Estimates, from a fitted model

Columns: ML-estimated band gap [eV]; ML-estimated formation enthalpy per atom [eV/atom]
Cu4ZrS4: 1.7, -0.80
CsLuI2: 1.1, -1.33
ScAgSe1.98Te0.02: 1.3, -1.23
CeCd3As3: 0.39, -0.58
AgC3MnN3: 3.5, 0.24
Cs2AgBi0.09Sb0.91Br6: 2.1, -1.23
Zn6Si2W3Se3O25: 4.3, -1.89
Rb0.95Ag0.05H8C5SNO3 (P-1): 3.0, -0.49
K4Ga4SiSn4S16: 2.8, -0.94
Ba2PdZrO6: 2.1, -2.70
Rb2LiYBr6: 5.6, -2.12
Sr2CaO2Br2: 5.3, -2.96
K2Nb0.7Ta0.3TlSe4: 1.9, -1.03
trigonal Cs3Bi0.24Sb1.76Br9 (P-3m1, trigonal): 2.5, -1.31
Hf0.99B0.01O2: 5.8, -3.91
Na2In2SnGe6Se17: 2.0, -0.52
Cs3Te: 2.2, -0.93
Cs2CaO2: 3.8, -2.03
Cs2MgSn3S8: 2.6, -0.97
Na2CdGeSe4: 2.4, -0.83
NaGa0.36Al0.64O2: 5.5, -2.67
Hg0.02Cd0.98I2: 3.4, -0.69
Pr6Mo10O39: 3.5, -2.57
In2Os: 0.13, 0.01